Machine-learned estimates follow: all values approximate what the named method would give, and none is a calculation or measurement. Some random noise has been added.

This section concerns the first-neighbour pair formed by one Pd atom in an interstitial position and interstitial H in Ge (Fd-3m), whose binding energy (separated minus paired, all defects neutral) in surrogate HSE06 is 1.1 eV.
Density functional theory with surrogate HSE06 puts the interstitial trapping energy for interstitial C trapped by the Sb2V complex in Si (Fd-3m) (remark: all defects neutral) at about 3.9 eV.
Turning to the nearest-neighbour pair of the Ge monovacancy and the Ta_i defect in SiGe (F-43m), the surrogate HSE06 pairing energy (isolated neutral defects minus neutral pair, positive if bound) amounts to about 2.7 eV.
For Cu at an interstitial site immediately neighbouring Li at an interstitial site in SiGe, ordered as zinc blende (the real alloy is random), the surrogate HSE06 defect-pair binding energy (all species neutral, positive for attraction) is 0.9 eV.
Method: surrogate HSE06; property: incremental interstitial binding energy; structure: a vacancy whose nearest neighbours include four Se in Si with an extra Ru atom between lattice sites attached (remark: all defects neutral); value: 0.8 eV.
The surrogate HSE06 functional places the total cluster binding energy for a single Bi3SiV defect in germanium (remark: all defects neutral) at 4.8 eV.
[surrogate HSE06] The interstitial trapping energy for the defect in Ge (Fd-3m) made by adding the Ni_i defect to a cluster of three Al substituted next to a vacancy (remark: all defects neutral) is 2.30 eV.
The surrogate HSE06 data give the interstitial trapping energy (energy before capture minus energy after, neutral charge states throughout) for interstitial H added to the Sb2V cluster in Si as 2.5 eV.
Property: pair binding energy (energy of the isolated neutral defects minus that of the neutral pair); system: substitutional Ag on the Si site paired with an extra Mo atom between lattice sites at nearest-neighbour distance in silicon; surrogate HSE06 value: about 2.1 eV.
The cluster binding energy (isolated neutral vacancy and dopants minus the neutral cluster) for a cluster of two Zn and one Se substituted next to a vacancy in silicon, according to surrogate HSE06, is 6.2 eV.
In the case of the 1NN complex of a substitutional In atom with Ba at a site normally held by Si in Si, the neutral-pair binding energy from surrogate HSE06 is 0.8 eV.
If you need the neutral-pair binding energy (positive when the pair is more stable than its separate neutral parts) for the nearest-neighbour configuration of S at an interstitial site and substitutional La in Ge (Fd-3m), surrogate HSE06 gives 2.15 eV.
With exchange and correlation described by surrogate HSE06, the pairing energy (isolated neutral defects minus neutral pair, positive if bound) for Ta on a host lattice site next to an interstitial Mn atom in Ge is 1.94 eV.
Within surrogate HSE06, the pairing energy (isolated neutral defects minus neutral pair, positive if bound) for Li at a site normally held by Si and a single F atom replacing Si on neighbouring sites in SiGe (F-43m) comes to 1.8 eV.
The total binding energy (energy released on assembling the neutral cluster from isolated neutral defects) obtained with surrogate HSE06 for the Al2MgV complex in germanium is 2.4 eV.
